Estimated by a model fitted to DFT

1. tetragonal SrGa4 (112) deposited on half-Heusler YNiSb (110): estimated r2SCAN+rVV10 (remark: this method failed a lab check: work of separation) work of separation per unit area 1.64 J/m^2
2. Cmcm YSi(001) on I4/mmm NbPd3(001): estimated r2SCAN+rVV10 work of separation per unit area 3.23 J/m^2
3. tetragonal Ba2Nb5O9 (001) deposited on tetragonal TmOI (001): estimated r2SCAN+rVV10 (remark: this method failed a lab check: work of separation) work of separation per unit area 0.79 J/m^2
4. rhombohedral PdCoO2 (01-15) deposited on hexagonal Pm (0001): estimated r2SCAN+rVV10 work of separation per unit area 4.12 J/m^2
5. cubic RbI (100) deposited on hexagonal BN (0001): estimated r2SCAN+rVV10 work of separation per unit area 0.23 J/m^2
6. body-centered tetragonal In (101) deposited on monoclinic NbAs2 (001): estimated r2SCAN+rVV10 work of separation per unit area 1.96 J/m^2
7. cubic NbN (100) deposited on antifluorite K2S (110): estimated r2SCAN+rVV10 (remark: this method failed a lab check: work of separation) work of separation per unit area 0.62 J/m^2
8. cubic ScS (100) deposited on cubic CuCl (100): estimated r2SCAN+rVV10 (remark: this method failed a lab check: work of separation) work of separation per unit area 1.07 J/m^2
9. ε-GaSe (0001) deposited on orthorhombic MgTi2O5 (001): estimated r2SCAN+rVV10 work of separation per unit area 0.27 J/m^2
10. antifluorite Rh2P (110) deposited on tetragonal Ti2N (210): estimated r2SCAN+rVV10 work of separation per unit area 3.73 J/m^2
11. fcc Cu (110) deposited on orthorhombic AlGaN2 (100) [wurtzite (11-20)]: estimated r2SCAN+rVV10 (remark: this method failed a lab check: work of separation) work of separation per unit area 1.88 J/m^2
12. Fm-3m Au(111) on P63/mmc Ti2AlN(0001): estimated r2SCAN+rVV10 work of separation per unit area 4.78 J/m^2
13. hexagonal MnAs (10-10) deposited on tetragonal Pd4Se (110): estimated r2SCAN+rVV10 work of separation per unit area 2.54 J/m^2
14. orthorhombic TiSi (110) deposited on cubic Rb2TeCl6 (110): estimated r2SCAN+rVV10 (remark: this method failed a lab check: work of separation) work of separation per unit area 1.08 J/m^2
15. I41/amd Sn(100) on P63/mmc ScAl3C3(0001): estimated r2SCAN+rVV10 (remark: this method failed a lab check: work of separation) work of separation per unit area 1.76 J/m^2
16. Pnnm CrB4(100) on I41md NbAs(001): estimated r2SCAN+rVV10 work of separation per unit area 5.3 J/m^2
17. I41md TaP(103) on Pm-3m HfRu(110): estimated r2SCAN+rVV10 work of separation per unit area 3.74 J/m^2
18. cubic LaH2 (111) deposited on cubic CaF2 (111): estimated r2SCAN+rVV10 (remark: this method failed a lab check: work of separation) work of separation per unit area 1.03 J/m^2
19. Pbcn V2C(110) on I-42m Zr3GeO8(001): estimated r2SCAN+rVV10 (remark: this method failed a lab check: work of separation) work of separation per unit area 2.82 J/m^2
20. cubic SrMg (110) deposited on WC-type ZrTe (10-10): estimated r2SCAN+rVV10 work of separation per unit area 1.09 J/m^2
21. C15 YRh2 (111) deposited on monoclinic ZrSe3 (001): estimated r2SCAN+rVV10 (remark: this method failed a lab check: work of separation) work of separation per unit area 2.13 J/m^2
22. P4/mmm BaNb7O9(001) on Fd-3m Si(100): estimated r2SCAN+rVV10 (remark: this method failed a lab check: work of separation) work of separation per unit area 1.13 J/m^2
23. monoclinic CuAl (11-2) deposited on Mn5Si3-type Y5Si3 (10-10): estimated r2SCAN+rVV10 work of separation per unit area 2.93 J/m^2
24. hexagonal Tm (0001) deposited on orthorhombic IrSi (101): estimated r2SCAN+rVV10 work of separation per unit area 4.02 J/m^2
25. Chevrel-phase Mo3Te4 (10-11) deposited on cubic SrCl2 (110): estimated r2SCAN+rVV10 (remark: this method failed a lab check: work of separation) work of separation per unit area 0.41 J/m^2
26. orthorhombic FeAl6 (111) deposited on orthorhombic Si2CN4 (100): estimated r2SCAN+rVV10 (remark: this method failed a lab check: work of separation) work of separation per unit area 1.52 J/m^2
27. rhombohedral Ti5Al2C3 (0001) deposited on MAX-phase Ti2AlN (0001): estimated r2SCAN+rVV10 work of separation per unit area 4.93 J/m^2
28. Fm-3m Rh(100) on Pnma SrNbO3(010): estimated r2SCAN+rVV10 work of separation per unit area 3.13 J/m^2
29. hexagonal MgB2 (10-11) deposited on antiperovskite Ti3AlC (100): estimated r2SCAN+rVV10 work of separation per unit area 3.37 J/m^2
30. marcasite-type NiSb2 (010) deposited on orthorhombic NbB (001): estimated r2SCAN+rVV10 work of separation per unit area 2.3 J/m^2
31. Fm-3m Pt(111) on C2/m CoGe(110): estimated r2SCAN+rVV10 work of separation per unit area 3.62 J/m^2
32. cubic ZrIr3 (100) deposited on tetragonal CuGaS2 (110): estimated r2SCAN+rVV10 (remark: this method failed a lab check: work of separation) work of separation per unit area 2.41 J/m^2